Estimates for ideal, clean interfaces

Crystal	Functional	Remark	Result
antimony(0001) in contact with Co-terminated cobalt monosilicide (111)	ML-predicted r2SCAN+rVV10	this method has passed no lab check, and failed one on pairs that react	separation work 1.02 J m⁻²
I41/amd WB(001) on P3121 IrGe4(0001)	ML-predicted r2SCAN+rVV10	-	ideal work of separation (W_sep) 2.75 J m⁻²